Predictions of a model fitted to DFT for materials that may not exist (not calculations)

Q: What does ML-r²SCAN+rVV10 with HSE06 band edges give for O replacing Se in rhombohedral indium monoselenide [R3m] (growth conditions giving the lowest defect formation energy) (remark: further charges may be stable)?
A: The defect formation energy at mid-gap is 0.7 eV.

Q: What does ML-r²SCAN+rVV10 with HSE06 band edges give for F on S's site in ZrS3 [Cmcm] (in the growth that favours it most) (remark: further charges may be stable)?
A: The defect formation energy at mid-gap is 1.1 eV.

Q: What does ML-r2SCAN give for RaAcGaO4 [Pnma]?
A: The high-frequency dielectric constant is 3.8.

Task: estimate the ML-r2SCAN result for BaDy2O4 [Pnma] (remark: without LO-TO splitting).
Answer: ω_max(Γ) 579 cm⁻¹